{"compound": "Ca2Au3Zn4", "space_group": "Fmmm", "method": "ML-r2SCAN", "imaginary part of the dielectric function at 633 nm": 15.7}
{"compound": "In12Sn3Ag", "space_group": "No. 123", "method": "ML-r2SCAN", "imaginary part of the dielectric function at 633 nm": 19.6}